Estimates for ideal, clean interfaces

Calculations on Fm-3m YB12(110) on Pm-3m VTc(110) with ML-estimated r²SCAN+rVV10 yield a work of separation per unit area of 5.37 J m-2.

With ML-estimated r²SCAN+rVV10, we obtain for In(110) (I4/mmm) with an YH2(111) (Fm-3m) overlayer a work of separation per unit area of 1.36 J m-2.

Calculations on YSi2(101) (I4_1/amd) with a TaNi3(001) (Pmmn) overlayer with ML-estimated r²SCAN+rVV10 yield a work of separation per unit area of 3.62 J m-2.

With ML-estimated r²SCAN+rVV10, we obtain for I4/m Ti4O5(001) on Pm-3m FeRh(100) a work of separation per unit area of 3.46 J m-2.

Calculations on Mo2N(101) (I4_1/amd) with an Ag(110) (Fm-3m) overlayer with ML-estimated r²SCAN+rVV10 yield a work of separation per unit area of 2.68 J m-2.

With ML-estimated r²SCAN+rVV10, we obtain for Fm-3m ThN(111) on Fm-3m LaTe(100) a work of separation per unit area of 1.35 J m-2.

Calculations on BiTaO4(010) (Pnna) with a Ru4Si3(010) (Pnma) overlayer with ML-estimated r²SCAN+rVV10 (remark: this method failed a lab check: work of separation) yield a work of separation per unit area of 0.62 J m-2.

Calculations on MgB9N(0001) (R-3m) with an YIr2(111) (Fd-3m) overlayer with ML-estimated r²SCAN+rVV10 (remark: this method failed a lab check: work of separation) yield a work of separation per unit area of 4.17 J m-2.

With ML-estimated r²SCAN+rVV10, we obtain for Ti2Se(010) (Pnnm) with a PtGe(011) (Pnma) overlayer a work of separation per unit area of 2.89 J m-2.

Calculations on Cs2ZrCl6(110) (Fm-3m) with a PbTi3O7(100) (P2_1/m) overlayer with ML-estimated r²SCAN+rVV10 yield a work of separation per unit area of 0.31 J m-2.

Calculations on Pb(111) in contact with NbSi2(0001) (C40 type) with ML-estimated r²SCAN+rVV10 (remark: this method has passed no lab check, and failed one on pairs that react) yield an interface separation energy of 1.6 J m-2.

Calculations on Tl(0001) in contact with Mo2C(101) (ζ-Fe2N type) with ML-estimated r²SCAN+rVV10 (remark: this method has passed no lab check, and failed one on pairs that react) yield an interface separation energy of 1.82 J m-2.

With ML-estimated r²SCAN+rVV10, we obtain for Ti9Se2(010) (Pbam) with a Nb2C(100) (Pnma) overlayer a work of separation per unit area of 3.22 J m-2.

Calculations on Pm-3m ThTe(110) on P63/mmc Nb4AlC3(0001) with ML-estimated r²SCAN+rVV10 yield a work of separation per unit area of 2.68 J m-2.

With ML-estimated r²SCAN+rVV10, we obtain for MnPS3(001) (C2/m) with an AlN(0001)A (P6_3mc) overlayer a work of separation per unit area of 1.11 J m-2.

With ML-estimated r²SCAN+rVV10, we obtain for Pmmn Ag3Sn(001) on I4/mmm WSi2(101) a work of separation per unit area of 1.88 J m-2.

Calculations on ScAlCO(10-11) (R-3m) with a Ni3N(10-11) (P6_322) overlayer with ML-estimated r²SCAN+rVV10 (remark: this method failed a lab check: work of separation) yield a work of separation per unit area of 2.85 J m-2.

Calculations on La(111) in contact with ThO2(111) (fluorite type) with ML-estimated r²SCAN+rVV10 (remark: this method failed a lab check: a work of adhesion's change between two substrates) yield an interface separation energy of 1.12 J m-2.

With ML-estimated r²SCAN+rVV10, we obtain for Cu(111) in contact with ScN(001) (rock salt type) (remark: this method failed its lab check) an interface separation energy of 1.56 J m-2.

With ML-estimated r²SCAN+rVV10, we obtain for InGaAs2(112) (P-4m2) [zincblende (110)] with a Fe3O4(110) (Fd-3m) overlayer (remark: this method failed a lab check: work of separation) a work of separation per unit area of 1.07 J m-2.

Calculations on TaGe2(10-10) (P6_222) with a Ta(110) (Im-3m) overlayer with ML-estimated r²SCAN+rVV10 yield a work of separation per unit area of 3.76 J m-2.

Calculations on Al(100) (Fm-3m) with a Co(100) (Fm-3m) overlayer with ML-estimated r²SCAN+rVV10 yield a work of separation per unit area of 4.28 J m-2.

Calculations on P63/mmc NiSb(10-10) on Cmce Ga(001) with ML-estimated r²SCAN+rVV10 yield a work of separation per unit area of 1.36 J m-2.

Calculations on AlSb(111)B (F-43m) with a Sb(01-15) (R-3m) overlayer with ML-estimated r²SCAN+rVV10 (remark: this method failed a lab check: work of separation) yield a work of separation per unit area of 0.73 J m-2.

Calculations on Si2N2O(010) (Cmc2_1) with an YCo5(0001) (P6/mmm) overlayer with ML-estimated r²SCAN+rVV10 (remark: this method failed a lab check: work of separation) yield a work of separation per unit area of 2.85 J m-2.

With ML-estimated r²SCAN+rVV10, we obtain for NiSi(111) (Pnma) with a TmIn3(110) (Pm-3m) overlayer a work of separation per unit area of 2.71 J m-2.

Calculations on R-3m NaHF2(01-12) on Cmcm Ca3VN3(010) with ML-estimated r²SCAN+rVV10 yield a work of separation per unit area of 0.71 J m-2.

Calculations on Nb2O5(100) (C2/c) with a Ca3BN3(110) (P4/mmm) overlayer with ML-estimated r²SCAN+rVV10 yield a work of separation per unit area of 1.58 J m-2.

Calculations on Ag(111) in contact with NaTaO3(120) (orthorhombic perovskite type) with ML-estimated r²SCAN+rVV10 (remark: this method failed a lab check: a work of adhesion's change between two substrates) yield an interface separation energy of 0.51 J m-2.

With ML-estimated r²SCAN+rVV10, we obtain for Rh(111) in contact with Si-terminated V3Si(111) (A15 type) (remark: this method has passed no lab check, and failed one on pairs that react) an interface separation energy of 5.05 J m-2.

With ML-estimated r²SCAN+rVV10, we obtain for TiGe2(111) (Fddd) with a MnGa(001) (P4/mmm) overlayer a work of separation per unit area of 2.93 J m-2.

Calculations on La2BiO2(103) (I4/mmm) with an Er(0001) (P6_3/mmc) overlayer with ML-estimated r²SCAN+rVV10 yield a work of separation per unit area of 2 J m-2.